These calculated values have been blurred a little, so none is exact

approximate HSE06 run on m-HfO2, nearest-neighbour configuration of Ca substituting for Hf and Ta at a site normally held by Hf finished: binding energy (positive if they attract) (Ca_Hf(-2) + Ta_Hf(0) → Ca_Hf–Ta_Hf(-2)) = 0 eV